At the ML-PBEsol + SOC level, PbYb (No. 123) shows a bulk resistivity at room temperature of 16.1 uOhm cm. According to ML-DFT (PBEsol), RuMn3O (No. 63) has a bulk resistivity at room temperature of 89 uOhm cm. According to ML-DFT (PBEsol), MnYSi2 (No. 63) has a bulk resistivity at room temperature of 83 uOhm cm. At the ML-PBEsol + SOC level, TaIn2Ga4Te9 (R-3m) shows a bulk resistivity at room temperature of 113 uOhm cm. At the ML-DFT (PBEsol) level, Zr2Sc10Ga5Te5 (Pm) shows a bulk resistivity at room temperature of 96 uOhm cm. According to ML-r2SCAN meta-GGA, Zn3Cu2Sc2 (No. 12) has a bulk resistivity at room temperature of 26.7 uOhm cm. According to ML-DFT (PBEsol), Sr4PS2 (No. 63) has a bulk resistivity at room temperature of 95 uOhm cm. According to ML-r2SCAN meta-GGA, GaSc15Y4Se12S6 (No. 12) has a bulk resistivity at room temperature of 53 uOhm cm. At the ML-r2SCAN meta-GGA level, Nb2Ta4C5 (No. 12) shows a bulk resistivity at room temperature of 32.4 uOhm cm. According to ML-r2SCAN meta-GGA, SnGa2 (I41/amd) has a bulk resistivity at room temperature of 14.0 uOhm cm. According to ML-r2SCAN meta-GGA, ScMgY5Li5Se12 (No. 65) has a bulk resistivity at room temperature of 48 uOhm cm. At the ML-r2SCAN meta-GGA level, Ba3Au2Bi4 (C2/m) shows a bulk resistivity at room temperature of 122 uOhm cm. According to ML-r2SCAN meta-GGA, LaIn2CuSn2 (Pmm2) has a bulk resistivity at room temperature of 32.8 uOhm cm. At the ML-r2SCAN meta-GGA level, Ir7N2 (No. 164) shows a bulk resistivity at room temperature of 11.4 uOhm cm. According to ML-r2SCAN meta-GGA, Tl6RbS8 (No. 174) has a bulk resistivity at room temperature of 101 uOhm cm. At the ML-r2SCAN meta-GGA level, Rh3CrAs4 (No. 6) shows a bulk resistivity at room temperature of 86 uOhm cm. According to ML-r2SCAN meta-GGA, Pd12Re4Pb (No. 150) has a bulk resistivity at room temperature of 62 uOhm cm. At the ML-DFT (PBEsol) level, IrRuCaB2 (No. 119) shows a bulk resistivity at room temperature of 22.8 uOhm cm. According to ML-r2SCAN meta-GGA, LaScZnInNi (I4/mmm) has a bulk resistivity at room temperature of 61 uOhm cm. At the ML-DFT (PBEsol) level, WPt2Co3Fe2 (No. 146) shows a bulk resistivity at room temperature of 32.0 uOhm cm. At the ML-r2SCAN meta-GGA level, Ba3V2Ga9Au5 (I4mm) shows a bulk resistivity at room temperature of 81 uOhm cm. At the ML-r2SCAN meta-GGA level, LaIr (Cmcm) shows a bulk resistivity at room temperature of 33.2 uOhm cm. At the ML-r2SCAN meta-GGA level, Bi3Pd2Sr2 (No. 63) shows a bulk resistivity at room temperature of 89 uOhm cm. At the ML-r2SCAN meta-GGA level, Au12CrHo4 (No. 229) shows a bulk resistivity at room temperature of 30.0 uOhm cm.